Values estimated by a neural network for materials that may not exist (not simulated directly).

Calculations on the interface of Al<sub>0.625</sub>Ga<sub>0.375</sub>As<sub>0.875</sub>Sb<sub>0.125</sub> with In<sub>0.4375</sub>Ga<sub>0.5625</sub>As<sub>0.0625</sub>P<sub>0.9375</sub>, coherently strained to (110)-oriented GaAs with ML-HSE06 + spin-orbit coupling (remark: this method failed a lab check) yield an electron barrier from the first layer into the second of -0.06 eV.

Calculations on a-La<sub>21</sub>Te<sub>12</sub>S<sub>67</sub> with ML-r2SCAN+rVV10 (remark: a learned potential made the glass) yield a density of 4.28 g/cm³.

With ML-HSE06, we obtain for Sr<sub>2</sub>MnAlO<sub>6</sub> in Fm-3m an estimated band gap of 0.00 eV.

Calculations on Cu incorporated on the Be sublattice (CuBe) in BeSiAsP in Cc with ML-r2SCAN with HSE06 band edges (remark: further charges may be stable) yield a transition level above valence band (+1/0) of 0.06 eV.

With ML-r2SCAN+rVV10 with HSE06 band edges, we obtain for Fm-3m YB12(111) on P63/mmc GaSe(0001) (remark: this method failed a lab check) an electron barrier of 1.19 eV.

Calculations on monolayer SnO on AuAl2(111) with ML-r2SCAN+rVV10 with HSE06 band edges (remark: this method failed a lab check) yield an electron barrier of 1.62 eV.

Calculations on N on O's site in ZnRh2O4 in Fd-3m with ML-DD-RSH-CAM (remark: further charges may be stable) yield a transition level above valence band (0/-1) of 2.04 eV.

Calculations on BaPdS<sub>2</sub> in R-3m with ML-r2SCAN yield a bulk modulus of 54 GPa.

Calculations on Cd vacancy diffusion in Cd<sub>4</sub>MnTe<sub>5</sub> in I-4 (ion charge: 2, path: the easiest) with ML-r2SCAN on a learned potential's paths yield a migration barrier of 0.86 eV.

Calculations on the Tl₂Mg₂US₆(010) surface in C2/m, monoclinic (from the bulk band edges) with ML-r2SCAN+rVV10 yield an ionization energy of 5.57 eV.

With ML-r2SCAN, we obtain for Cd in Rh at 550 K a free energy of segregation to grain boundaries of -0.60 eV.

With ML-r2SCAN with HSE06 band edges, we obtain for Sc3CoC4 on c-BN(001) (remark: this method failed a lab check) an electron barrier of 3.14 eV.

Calculations on single-layer SnSe<sub>2</sub> on a VN(100) electrode with ML-r2SCAN+rVV10 with HSE06 band edges (remark: this method failed a lab check) yield an electron barrier of 0.04 eV.

Calculations on Fd-3m LaRh<sub>2</sub>(111) on a Pmc2<sub>1</sub> InGaN<sub>2</sub>(100) [wurtzite (11-20)] substrate with ML-r2SCAN+rVV10 with HSE06 band edges (remark: this method failed a lab check) yield an electron barrier of 0.17 eV.

Calculations on the interface of In<sub>0.8125</sub>Ga<sub>0.1875</sub>As<sub>0.0625</sub>P<sub>0.9375</sub> with In<sub>0.125</sub>Al<sub>0.75</sub>Ga<sub>0.125</sub>As<sub>0.6875</sub>Sb<sub>0.3125</sub>, coherently strained to (001)-oriented InP with ML-HSE06 + spin-orbit coupling (remark: this method failed a lab check) yield a hole barrier from the first layer into the second of -0.34 eV.

With ML-r2SCAN, we obtain for LiYSi<sub>2</sub>As<sub>3</sub>N in F-43m an estimated band gap of 0.43 eV.

With ML-r2SCAN+U and HSE06, we obtain for MnSiO<sub>3</sub> in C2/c an electronic permittivity of 2.96.

Calculations on the a-SiO<sub>2</sub>/Zr<sub>3</sub>Cr interface with ML-r2SCAN (remark: a learned potential made the glass) yield a unrelaxed work of separation of 3.01 J/m².

With ML-r2SCAN+U, we obtain for Ba<sub>4</sub>ScAlPo<sub>2</sub>O<sub>12</sub> in C2/m a hole mass of 1.64 m_e.

Calculations on Hf<sub>4</sub>GeSi in I422 with ML-r2SCAN yield an estimated band gap of 0.00 eV.

With ML-r2SCAN+rVV10 with HSE06 band edges, we obtain for Ia-3 Lu<sub>2</sub>O<sub>3</sub>(110) grown on R3m GeS(11-20) a valence offset (film less substrate) of -3.17 eV.

With ML-r2SCAN, we obtain for a neutral Sr vacancy in SrIr2In9 in P6/mmm (Sr-rich) a defect formation energy of 1.80 eV.

Calculations on BiSc<sub>3</sub>O<sub>6</sub> in Ia-3 with ML-HSEsol yield an energy of formation of -3.08 eV/atom.

With ML-r2SCAN+rVV10 with HSE06 band edges, we obtain for Fm-3m Pt(111) on a R-3m LiLuS<sub>2</sub>(0001) substrate, fit 4 (remark: this method failed a lab check) an electron barrier of 2.15 eV.